Crystal & Method & Remark & Electron barrier [eV] \\
\hline
film of ZrOs on β-Ga2O3(100) & ML-r2SCAN with HSE06 band edges & this method failed a lab check & 0.10 \\
film of ScIr2 on AlGaN2(000-1) & ML-r2SCAN with HSE06 band edges & this method failed a lab check & 0.80 \\
PtSb on ZnTe(001) & ML-r2SCAN with HSE06 band edges & this method failed a lab check & 1.38 \\
Ni3B on ZnO(000-1) & ML-r2SCAN with HSE06 band edges & this method failed a lab check & -0.16 \\
film of C49-TiSi2 on N-terminated diamond(110) & ML-r2SCAN with HSE06 band edges & this method failed a lab check & 2.72 \\
film of Er3Si5 on N-terminated diamond(100) & ML-r2SCAN with HSE06 band edges & this method failed a lab check; 4f levels left out & 3.26 \\
film of RuSb on GaN(0001) & ML-r2SCAN with HSE06 band edges & this method failed a lab check & 0.40 \\
film of TiRe on Si(110) & ML-r2SCAN with HSE06 band edges & this method failed a lab check & 0.34 \\
PdSb on diamond(111) & ML-r2SCAN with HSE06 band edges & this method failed a lab check & 4.12 \\
film of Zr5Ge3 on α-Ga2O3(0001) & ML-r2SCAN with HSE06 band edges & this method failed a lab check & 0.09 \\
film of RhSn2 on GaSb(100) & ML-r2SCAN with HSE06 band edges & this method failed a lab check & 0.39 \\
film of Zr on ZnO(0001) & ML-r2SCAN with HSE06 band edges & this method failed a lab check & 0.02 \\